# A fitted model's guesses for real and hypothetical materials (not simulated directly)

With ML-r²SCAN and HSE06, we obtain for LiLaScBiO6 (space group I212121) a static permittivity of 20.2.

With ML-DFT (r2SCAN), we obtain for K2YbP4O12 (space group I-4, tetragonal) a static permittivity of 7.4.

With ML-HSEsol, we obtain for defect chalcopyrite HgAl2Te4 a static permittivity of 11.3.

Calculations on Li2Mg4W4SiO16F6 (space group C2/m) with ML-r²SCANh yield a static permittivity of 9.8.

With ML-PBEsol+U, we obtain for Sb2Se3SN2F12 (space group C2/m, monoclinic) a static permittivity of 6.24.

With ML-DFT (r2SCAN), we obtain for 1M-K3Co(CN)6 a static permittivity of 4.89.

Calculations on RbAlP (space group C2/m) with ML-r²SCAN and r²SCAN+rVV10 yield a static permittivity of 10.0.

Calculations on Cu2MgSiSeS3 (space group Cm, monoclinic) with ML-r²SCAN and r²SCAN+rVV10 yield a static permittivity of 8.3.

With ML-DFT (r2SCAN), we obtain for MgBeSi2N4 (space group P3m1, trigonal) a static permittivity of 9.5.

Calculations on HfP12Os2Pt2 (space group P1, triclinic) with ML-DFT (r2SCAN) yield a static permittivity of 23.9.

With ML-r²SCAN and r²SCAN+rVV10, we obtain for FeSeF (space group C2/m, monoclinic) a static permittivity of 12.4.

With ML-r²SCANh, we obtain for LiSrGaN2 (space group P2_1/c, monoclinic) a static permittivity of 15.8.

Calculations on MgSnN2 (space group I-42d, tetragonal) with ML-DFT (r2SCAN) yield a static permittivity of 9.6.

Calculations on Ca3In2N4 (space group C2/c, monoclinic) with ML-r²SCAN+U and HSE06 yield a static permittivity of 21.0.

Calculations on Ba3Ho2O5Cl2 (space group I4/mmm, tetragonal) with ML-r²SCAN+U, with HSE06's ε∞ yield a static permittivity of 22.4.

With ML-r²SCANh, we obtain for Mn2BeGeS4 (space group I-42m, tetragonal) a static permittivity of 12.9.

Calculations on Mg2CuO3 (space group Immm, orthorhombic) with ML-PBEsol+U yield a static permittivity of 12.9.

Calculations on Ba3Al2V8Br2O14 (space group I4/mmm, tetragonal) with ML-r²SCAN+U+rVV10 and HSE06 yield a static permittivity of 12.5.

With ML-r²SCANh, we obtain for ordered CdSe0.5S0.5 (space group I-42d, tetragonal) a static permittivity of 9.1.

With ML-r²SCAN+U and HSE06, we obtain for Cu4CoO4 (space group P-1, triclinic) a static permittivity of 10.2.

With ML-PBEsol+U, we obtain for LiMnVO4 (space group P4_122, tetragonal) a static permittivity of 16.2.

Calculations on SrSe (space group Fm-3m) with ML-DFT (r2SCAN) yield a static permittivity of 10.2.

With ML-r²SCAN+U, we obtain for Cs2CuVO4 (space group C2/m) a static permittivity of 7.4.

With ML-r²SCAN+U and HSE06, we obtain for BaTaF5 (space group P2_12_12_1, orthorhombic) a static permittivity of 8.0.